Sr2ZrTi7Ge3 (strontium zirconium titanium germanide) (space group No. 119), (116) face by ML-DFT-r2SCAN → electron work function 3.26 eV
Ba-La-Al-Ga compound BaLa2Al4Ga2 (space group No. 141), (215) face by ML-DFT-r2SCAN → electron work function 3.16 eV
HfTi2N3 (hafnium titanium nitride) (space group No. 12), (10-1) face by ML-DFT-r2SCAN → electron work function 2.40 eV
TaRe2Si6 (tantalum rhenium silicide) (space group No. 21), (101) face by ML-DFT-r2SCAN → electron work function 4.68 eV